Approximate values: calculated results with some random noise added.

The energy for Ga-site substitution in the In0.5Ga0.5As interior with respect to the main interfacial site that approximate r2SCAN assigns to an interfacial B impurity occupying the Al, Ga or In site in the In0.5Al0.5As-on-In0.5Ga0.5As(001) heterostructure (1.44×10¹⁴/cm²) is about -0.05 eV.
Here the (-2/0) charge transition level below the CBM for the B-Na pair (B_{Si}–Na_{i}) in α-quartz silicon(IV) oxide (remark: the host may rearrange around B_Si–Na_i(-2); some electrons of B_Si–Na_i(-2) may be the host's own) is given by approximate HSE06 as 0.24 eV.
With exchange and correlation described by approximate r2SCAN, the metastable (0/+1) charge transition level above the VBM for Hf on Al's site next to interstitial H in theta-Al2O3 (C2/m) is 1.86 eV.
Modelling In0.75Ga0.25As0.8125Sb0.1875/InAs0.9375Sb0.0625 on GaSb(110) with approximate HSE06 + SOC, one finds that the electron barrier from In0.75Ga0.25As0.8125Sb0.1875 into InAs0.9375Sb0.0625 is about 0.2 eV.
Our approximate HSE06 estimate of the (-2/-1) charge transition level below the CBM for the Mg-vacancy pair (Mg_{Al}–V_{Al}) in alpha-aluminum(III) oxide (R-3c, No. 167) (remark: Mg_Al–v_Al can rearrange into a lower defect) is about 6.35 eV.
The Schottky barrier height for electrons for Ce(111)/LiYF4(112), according to approximate r²SCAN+rVV10 with HSE06 band edges, is about 2.32 eV.
With approximate r2SCAN, the energy for Si-site substitution in the sixth atomic plane of Si with respect to the main interfacial site for antimony occupying Ge or Si lattice sites at the interface of Si0.75Ge0.25 on (001)-oriented silicon (1.69×10¹⁴/cm²) (remark: the alloy is an ordered stand-in) is 0.05 eV.
For the Al-F pair (Al_{Ga}–F_{i}) in indium gallium zinc oxide (P2/m, No. 10, ordered alloy structure) (remark: Al_Ga–F_i can rearrange into a lower defect), the (-1/0) charge transition level below the CBM expected from approximate HSE06 is about 2.0 eV.
As for Mo_{i} diffusion in garnet Y3Al5O12 (triply positive, unpaired electrons: 3), the 3D migration energy barrier Em with approximate HSE06 comes out at 1.3 eV.
If you need the Schottky barrier height for holes for a largely disordered LuMo gate electrode on amorphous Al2O3, interfacial oxygen 2 nm⁻² (remark: a learned potential made the glass; doubtful), approximate r²SCAN with HSE06 band edges gives 4.60 eV.
In this work, the binding energy of the complex (neutral pair from neutral constituents, positive if bound) for Al on Ga's site next to Zn on Ga's site in InGaZnO4 (P2/m, an ordered alloy) at the approximate HSE06 level is about -0.32 eV.
Approximate r²SCAN (VASP, relaxed, k points: 4) predicts the ΔΦBn for the B-on-Si defect in atomic layer 3 (site 1, next to 4 Si atoms) of the Si/amorphous Ti0.50Si0.50 junction, sample 26 to be 0.30 eV.
For the electron barrier from GaAs into AlAs of the AlAs/GaAs(001) heterojunction, approximate r2SCAN yields about 0.3 eV.
Evaluating the (0/+1) charge transition level above the VBM for F on O's site next to Sn on Si's site in α-quartz SiO2 (P3221) with approximate PBE0 gives 4.25 eV.
With exchange and correlation described by approximate HSE06, the binding energy of the complex (neutral pair from neutral constituents, positive if bound) for the K-H pair (K_{Sn}–H_{i}) in alpha-tin(II) oxide (P4/nmm, No. 129) is 0.8 eV.
The short answer is that the approximate r2SCAN [0 0 1] migration barrier for Ag_{i} diffusion in polar orthorhombic hafnium(IV) oxide (singly positive) is 1.0 eV.
For reference, the approximate r²SCAN+rVV10 work per unit area to separate the interface into two free surfaces for an α-Mg3Sb2(0001)/monoclinic Y2S3(10-1) stack is about 0.60 J/m².
At the approximate HSE06 level, the binding energy of the complex (neutral pair from neutral constituents, positive if bound) for the Be-Be pair (Be_{B}–Be_{B}) in c-boron monoarsenide is about 0.10 eV.
